Surrogate-model predictions for materials that may not exist (not simulated directly):

hexagonal YCdPt intermetallic (P-62m) was studied in ML-r2SCAN meta-GGA, where its bulk modulus B0 equals 103 GPa.

tetragonal Sn3Ag4Mg3Na2S12 (I-4) was studied in ML-r2SCAN and r2SCAN+rVV10, where its static dielectric constant κ equals 7.9.

an Os gate on SiO2 was studied in ML-r2SCAN meta-GGA (remark: a learned potential made the glass), where its unrelaxed work of separation equals 0.82 J m-2.

monoclinic LaY3Se6 (lanthanum yttrium selenide) (P21/m) was studied in ML-r2SCAN meta-GGA, where its static dielectric constant κ equals 16.3.

orthorhombic Ca4GaSnN2 (calcium gallium tin nitride) (Amm2) was studied in ML-r2SCAN meta-GGA, where its orientation-averaged linear expansion coefficient α(300 K) equals 14.8 ppm/°C.

Within ML-HSE06+SOC, In0.375Ga0.625N/In0.125Al0.3125Ga0.5625N on Mg0.375Zn0.625O(0001) (remark: this method failed a lab check) is found to have a conduction band step from In0.375Ga0.625N to In0.125Al0.3125Ga0.5625N of 0.91 eV.

Within ML-r2SCAN with HSE06's shift, amorphous germanium-antimony-tellurium-selenium (7 at.% Ge, 9 at.% Sb, 52 at.% Te and 32 at.% Se) (remark: a learned potential made the glass; this method failed a lab check) is found to have an estimated Tauc band gap of 0.75 eV.

Within ML-r2SCAN meta-GGA, amorphous As50Si33La17 oxide (remark: a learned potential made the glass) is found to have a formation energy per atom (ΔEf) of -2.55 eV/atom.

Within ML-r2SCAN, over all directions, monoclinic Sb2In4S9 (P21/m) is found to have a me* of 0.56 mₑ.

Within ML-r2SCAN meta-GGA, tetragonal Al2MgIn2MnTi2 (P-4) is found to have an estimated band-gap energy of 0.00 eV.

Within ML-r2SCAN+rVV10, the (001) facet of orthorhombic Ba3Al2N4 (barium aluminum nitride) (Pnna) is found to have an ionization potential of 1.62 eV.

Within ML-HSE06 hybrid DFT, orthorhombic Rb3BiV2O8 (rubidium bismuth vanadium oxide) (C2221) is found to have an estimated band-gap energy of 4.56 eV.

bilayer LuTiS4 was studied in ML-r2SCAN+rVV10 (remark: this method failed a lab check), where its work of separation equals 0.357 J m-2.

amorphous germanium-phosphorus-selenium (56 at.% Ge, 10 at.% P and 34 at.% Se) was studied in ML-r2SCAN+rVV10 (remark: a learned potential made the glass), where its E equals 44.5 GPa.

triclinic PtGeBr4 (P-1) was studied in ML-r2SCAN+rVV10, where its effective hole mass equals 2.79 mₑ.

C on P's site in CaP7 (P21/c) was studied in ML-HSE06 hybrid DFT (remark: further charges may be stable), where its (0/−) charge transition level above the VBM equals 0.41 eV.